A fitted model's guesses for materials that may not exist:

TiInCu3S4 (P2_1/m, monoclinic) by ML-DFT-HSE06 -> electronic dielectric constant 6.99